Surrogate-model predictions

{"compound": "orthorhombic Si2N2O", "system": "P occupying one O site adjacent to S on the O sublattice", "method": "surrogate HSE06", "stabilization energy of the pair in P_O(+1) + S_O(0) → P_O–S_O(+1) [eV]": 0.77}
{"compound": "β-Si3N4", "system": "P_Si-Ta_Si complex", "method": "ML-predicted HSE06", "remark": "shallow levels aren't counted", "position of the -2/-3 level above the VBM [eV]": 5.43}